Estimated by a model fitted to DFT

At the estimated HSE06 level, the Mg_Ga-Mn_i complex in zinc-blende GaAs shows a neutral complex dissociation energy of 1.41 eV.
At the estimated HSE06 level, Sr on Ga's site next to Te on P's site in zinc-blende GaP (F-43m) shows a pair binding energy at total charge +1 of 0.22 eV.
According to ML-predicted HSE06, Zr replacing a La atom beside substitutional Fe on the Al sublattice in rhombohedral perovskite LaAlO3 has a binding energy (positive if they attract) (Fe_Al(-1) + Zr_La(0) → Fe_Al–Zr_La(-1)) of 0.33 eV.
According to surrogate HSE06, the nearest-neighbour configuration of Sn on the Hf sublattice and substitutional C on the O site in polar orthorhombic HfO2 has a binding energy of the pair in charge state -4 of -0.36 eV.